hexagonal SeSn₃Zr₅ (P6₃/mcm, No. 193) / ML-r2SCAN / interband ε2 (0.5 eV): 53
Mg5In2Al (I4/mmm) / ML-r2SCAN / interband ε2 (0.5 eV): 96
Zr2PdAl3 (R-3m) / ML-r2SCAN / interband ε2 (0.5 eV): 62
orthorhombic GeLa₆S₄ (Cmcm, No. 63) / ML-r2SCAN+rVV10 / interband ε2 (0.5 eV): 72
trigonal N₄NaNb₃ (P3̄m1, No. 164) / ML-r2SCAN / interband ε2 (0.5 eV): 18
monoclinic PtRhV₄ (C2/c, No. 15) / ML-r2SCAN / interband ε2 (0.5 eV): 104
La2Rh4Zn2B (I4/mmm) / ML-r2SCAN / interband ε2 (0.5 eV): 36
Au6CoAl (R-3) / ML-r2SCAN / interband ε2 (0.5 eV): 82